| Formula | Symmetry | Case | Method | Result |
|---|---|---|---|---|
| Fr4VP3PdO13 | #19 | at a temperature of 300 K | ML-r2SCAN | cutoff frequency for 50% of the phonon heat transport 30.9 cm^-1 |
| TiNb3Ga2N2 | P3m1 | - | ML-r2SCAN | ω_p,max 4.48 eV |
| MoTaSnO6 | #102 | - | ML-r2SCAN+U and HSE06 | maximum piezoelectric energy-harvesting figure of merit (FOM) 1.32 GPa |
| AlNiV | #186 | - | ML-r2SCAN | Debye sound velocity v_D 4.25 km/s |
| InZnGa3 | #12 | - | ML-r2SCAN | interband contribution to ε_2 at 0.5 eV 174 |
| Rh4SmB4 | #137 | - | ML-r2SCAN | interband contribution to ε_2 at 1.5 eV 25.3 |
| Sc2HfS5 | Pnma | - | ML-r2SCAN shifted to the HSE06 gap | long-wavelength refractive index 2.93 |
| Ti2Si2AsTe | #129 | - | ML-r2SCAN | modulus of elasticity in tension 124 GPa |
| IrLaB3 | #63 | - | ML-r2SCAN | bulk modulus B 193 GPa |
| P-6m2 MoC(11-20)/F-43m BeSe(110) stack | - | - | ML-r2SCAN+rVV10 | interface dipole -0.38 eV |
| I41/amd BaCu2O2(001) on P-3m1 SnS2(0001), fit 2 | - | - | ML-r2SCAN+rVV10 with HSE06 band edges | conduction band offset E_c(BaCu2O2) − E_c(SnS2) 1.48 eV |
| SnK2Cl6 | #225 | - | ML-r2SCAN+rVV10 | estimated electronic band gap E_g with SOC included 2.85 eV |
| SnHgCu2SeS3 | #8 | - | ML-r2SCAN | interband contribution to ε_2 at 1 eV 4.70 |
| CeTlI6 | #12 | - | ML-r2SCAN+rVV10 shifted to the HSE06 gap | long-wavelength birefringence 0.30 |
| Bi4Os4La3 | #71 | - | ML-r2SCAN | N(E_F) 0.568 per eV per atom |
| Pd2CoZr | #123 | - | ML-r2SCAN | reflectance at 633 nm 60.6 % |
| C2H6Cl4SN | #14 | - | ML-r2SCAN+rVV10 | E_CB2 − E_CB1 0.00 eV |
| Mg9Nb6V2Zn3Se28 | I4mm | - | ML-r2SCAN+U and HSE06 | max. thickness-mode k² 0.41 % |
| V2Mg2SrO8 | #147 | - | ML-r2SCAN | linear birefringence 0.014 |
| FeAsP | #5 | - | ML-r2SCAN + spin-orbit coupling | CB spin splitting 13.7 meV |
| Cs2U3O8(TeO3)2 | P-1 | (010) surface, from the bulk band edges | ML-HSE06 | CBM depth below vacuum 2.91 eV |
| Gd2CuTi4O12 | P-1 | (111) surface, from the bulk band edges | ML-r2SCAN | CBM depth below vacuum 4.64 eV |
| AuAg2PdPt4 | #166 | - | ML-r2SCAN | minimum unscreened plasma frequency 4.49 eV |
| W2Ta2O11 | #12 | - | ML-r2SCAN+U | Debye characteristic temperature from the first moment of the phonon spectrum 735 K |